Surrogate-model predictions

Cl_O + V_O complex in charge state +1 in In2O3 (space group Ia-3) (bixbyite) was studied in ML-predicted HSE06, where its kinetic barrier to long-range diffusion equals 2.74 eV.

Within ML-predicted HSE06, H interstitial, q = -1 in GeO2 (space group P3121) (α-quartz) is found to have an energy barrier for diffusion (excluding formation) of 0.71 eV.

Fe(i)(+3) in BeO (space group P63mc) (wurtzite) was studied in ML-predicted r2SCAN, where its rate-limiting migration barrier equals 1.55 eV.

Within ML-estimated r2SCAN, Se-site As with an adjacent Se vacancy in the -1 charge state in zinc-blende ZnSe is found to have a long-range migration barrier of 2.33 eV.

Interstitial Ni [+1] in La2O3 (space group P-3m1) (hexagonal) was studied in ML-estimated HSE06, where its rate-limiting migration barrier equals 0.69 eV.

Within ML-r2SCAN, the -1 state of the N interstitial in HfO2 (space group P21/c) (monoclinic) is found to have a long-range migration barrier of 1.97 eV.

Migration of interstitial Lu in C (space group Fd-3m) (diamond-cubic, charge +1) was studied in ML-r2SCAN, where its migration energy equals 2.94 eV.

Within ML-predicted r2SCAN, Y_Si with a neighbouring V_Si in the +1 charge state in SiC (3C) is found to have a migration energy of 6.06 eV.

N-site Cl with an adjacent N vacancy, q = -1 in AlN (wurtzite) was studied in surrogate r2SCAN, where its migration barrier equals 4.83 eV.

N-site Al with an adjacent N vacancy in WC-type TaN was studied in ML-r2SCAN, where its rate-limiting migration barrier equals 5.23 eV.

N atom at an interstitial site, q = +1 in ZnTe (zinc-blende) was studied in estimated r2SCAN, where its activation energy for migration equals 0.88 eV.

Within ML-estimated r2SCAN, mobile interstitial Hf carrying total charge +2 in LiTaO3 (space group R3c) (rhombohedral) is found to have an energy barrier for diffusion (excluding formation) of 1.89 eV.